Properties predicted by machine learning for possibly hypothetical materials.

Calculations on an interstitial H atom in GaVO4 (gallium orthovanadate) (Cmcm, #63) with ML-r2SCAN with HSE06 band edges (remark: further charges may be stable) yield a transition level above valence band (+1/0) of 3.14 eV.